compound & space group & case & theory & remark & result \\
\hline
Br$_{3}$I$_{4}$Nb$_{3}$Te & P3m1, No. 156 & - & ML-DFT (r2SCAN) & - & ion-clamped dielectric constant (r²SCAN) 7.36 \\
O$_{7}$Sr$_{3}$Ti$_{2}$ & Cmc2$_{1}$, No. 36 & - & ML-PBE0 & - & predicted bandgap energy 4.60 eV \\
Ba$_{3}$Hg$_{8}$Sn$_{3}$ & C2/m, No. 12 & (201) face & ML-RPBE & - & DFT (RPBE) adsorption energy for H* 0.24 eV \\
Mo$_{2}$NaO$_{4}$Rb & P2/m, No. 10 & - & ML-r²SCAN+U & - & predicted bandgap energy 2.81 eV \\
CaPSY & R3m, No. 160 & - & ML-hybrid DFT (HSE06) & - & optical dielectric constant 7.13 \\
Pd8Cu2Se & Immm & (001) surface & ML-DFT (r2SCAN) & - & surface energy γ 1.24 J/m^2 \\
Mg$_{4}$O$_{9}$Ta$_{2}$ & P$\bar{3}$c1, No. 165 & O self-interstitial & ML-r²SCAN with HSE06 band edges & further charges may be stable & E(+1/0) - E$_{VBM}$ 1.06 eV \\
In$_{2}$N$_{4}$Sr$_{3}$ & C2/c, No. 15 & - & ML-hybrid DFT (HSE06) & - & predicted bandgap energy 1.84 eV \\
a-(MgO)$_{0.75}$(Al$_{2}$O$_{3}$)$_{0.25}$ & - & - & ML-DFT (r2SCAN) & a learned potential made the glass & predicted electronic gap counting tail states 3.57 eV \\
interface of β-AlGaO$_{3}$ with β-(In$_{0.125}$Ga$_{0.875}$)$_{2}$O$_{3}$ on a ($\bar{2}$01) β-Al$_{1.25}$In$_{0.25}$Ga$_{0.5}$O$_{3}$ substrate & - & - & an ML model of a dielectric-dependent hybrid + SOC & this method failed a lab check & CBM of β-In$_{0.25}$Ga$_{1.75}$O$_{3}$ relative to β-AlGaO$_{3}$ -0.93 eV \\
CrPt$_{2}$Ru$_{5}$ & I4/mmm, No. 139 & - & ML-DFT (r2SCAN) & - & compression modulus 282 GPa \\
Ge$_{2}$LaZn$_{3}$ & C2/m, No. 12 & - & ML-DFT (r2SCAN) & - & free-carrier plasma frequency 3.36 eV \\
As$_{2}$GeK$_{2}$ & P$\bar{1}$, No. 2 & (001) face & ML-r²SCAN+rVV10 & - & surface energy γ 0.28 J/m^2 \\
TlDy$_{2}$N & P$\bar{6}$m2 & - & ML-DFT (r2SCAN) & - & formation energy per atom -1.17 eV atom⁻¹ \\
amorphous Ge10Si3Sn3Te84 & - & - & ML-DFT (r2SCAN) & a learned potential made the glass & zero-frequency dielectric constant 32.7 \\
monolayer MoSe2 on Y(10-10) & - & - & ML-r²SCAN+rVV10 & - & energy per unit area to separate the interface into unrelaxed slabs 2.23 J/m^2 \\